ML estimates for possibly hypothetical materials (not calculations)

[ML-r2SCAN+rVV10] amorphous Si21.6Al13.2Sr5.2O43.8N16.2 (remark: a learned potential made the glass): Young's modulus = 115 GPa
[ML-r2SCAN+rVV10] amorphous P15Ga15Se70 (remark: a learned potential made the glass): Young's modulus = 19 GPa
[ML-r2SCAN+rVV10] amorphous Ge19.3Sn8.6In6.5O65.6 (remark: a learned potential made the glass): Young's modulus = 84 GPa
[ML-r2SCAN+rVV10] amorphous gallium-phosphorus-tellurium (4 at.% Ga, 9 at.% P and 87 at.% Te) (remark: a learned potential made the glass): Young's modulus = 20 GPa
[ML-r2SCAN+rVV10] amorphous Si22.3W8.3O69.4 (remark: a learned potential made the glass): Young's modulus = 50 GPa
[ML-r2SCAN+rVV10] amorphous Zn24.3In10.2Ga6.6Sn3.1O55.8 (remark: a learned potential made the glass): Young's modulus = 102 GPa
[ML-r2SCAN+rVV10] amorphous Si0.435C0.565:H (38 at.% H, mass density 1.929 g cm⁻³) (remark: a learned potential made the glass): Young's modulus = 106 GPa
[ML-r2SCAN+rVV10] amorphous In92S4Zn4 oxide (remark: a learned potential made the glass): Young's modulus = 106 GPa
[ML-r2SCAN+rVV10] amorphous germanium-arsenic-tellurium-selenium (20 at.% Ge, 24 at.% As, 42 at.% Te and 14 at.% Se) (remark: a learned potential made the glass): Young's modulus = 20 GPa
[ML-r2SCAN+rVV10] amorphous phosphorus-tellurium-selenium (10 at.% P, 36 at.% Te and 54 at.% Se) (remark: a learned potential made the glass): Young's modulus = 16 GPa
[ML-r2SCAN+rVV10] amorphous W15.3Te13O71.8 (remark: a learned potential made the glass): Young's modulus = 44 GPa
[ML-r2SCAN+rVV10] amorphous Hf89H11 at 2.291 g/cm³ (remark: a learned potential made the glass): Young's modulus = 94 GPa
[ML-r2SCAN+rVV10] amorphous Y22.4Al10.4Mg3.6Ti3.6O60 (remark: a learned potential made the glass): Young's modulus = 119 GPa
[ML-r2SCAN+rVV10] amorphous B59Si35Ti6 oxynitride with 24% N (remark: a learned potential made the glass): Young's modulus = 65 GPa
[ML-r2SCAN+rVV10] amorphous Y17.5Zr9.8Ta7.7O65 (remark: a learned potential made the glass): Young's modulus = 119 GPa
[ML-r2SCAN+rVV10] amorphous indium-germanium-selenium (18 at.% In, 59 at.% Ge and 23 at.% Se) (remark: a learned potential made the glass): Young's modulus = 57 GPa
[ML-r2SCAN+rVV10] amorphous germanium-tellurium-sulfur (2 at.% Ge, 10 at.% Te and 88 at.% S) (remark: a learned potential made the glass): Young's modulus = 11 GPa
[ML-r²SCAN] amorphous Co64P23Y13 (remark: a learned potential made the glass; the modulus is about 15% above a fully relaxed glass's): Young's modulus = 137 GPa
[ML-r2SCAN+rVV10] amorphous Sr59La41 oxide (remark: a learned potential made the glass): Young's modulus = 57 GPa
[ML-r²SCAN] amorphous P64B22Fe14 (remark: a learned potential made the glass; the modulus is about 15% above a fully relaxed glass's): Young's modulus = 108 GPa
[ML-r2SCAN+rVV10] amorphous Al14.8Si8.5Nb7.7B4.2O64.8 (remark: a learned potential made the glass): Young's modulus = 82 GPa
[ML-r2SCAN+rVV10] amorphous Hf19.6Ge11.8Y2.4O66.3 (remark: a learned potential made the glass): Young's modulus = 115 GPa
[ML-r2SCAN+rVV10] amorphous Si23.6Y7.8B3.9O64.7 (remark: a learned potential made the glass): Young's modulus = 68 GPa
[ML-r2SCAN+rVV10] amorphous silicon-selenium-sulfur (20 at.% Si, 67 at.% Se and 13 at.% S) (remark: a learned potential made the glass): Young's modulus = 11 GPa
[ML-r2SCAN+rVV10] amorphous Si55Y36Na9 oxynitride with 55% N (remark: a learned potential made the glass): Young's modulus = 127 GPa
[ML-r2SCAN+rVV10] amorphous Zr51Al30Hf19 oxynitride with 23% N (remark: a learned potential made the glass): Young's modulus = 152 GPa
[ML-r²SCAN] amorphous Mo57Ta43 (remark: a learned potential made the glass; the modulus is about 15% above a fully relaxed glass's): Young's modulus = 155 GPa
[ML-r2SCAN+rVV10] amorphous Ge37Sb32Te31 (remark: a learned potential made the glass): Young's modulus = 34 GPa
[ML-r2SCAN+rVV10] amorphous Ge21.8K9.7Na6.3B4.2O58 (remark: a learned potential made the glass): Young's modulus = 37 GPa
[ML-r2SCAN+rVV10] amorphous La28.4Ga8.8Al2.8O60 (remark: a learned potential made the glass): Young's modulus = 82 GPa
[ML-r2SCAN+rVV10] amorphous Sn37Al27Zn20Si16 oxide (remark: a learned potential made the glass): Young's modulus = 117 GPa
[ML-r2SCAN+rVV10] amorphous tin-selenium (51 at.% Sn and 49 at.% Se) (remark: a learned potential made the glass): Young's modulus = 29 GPa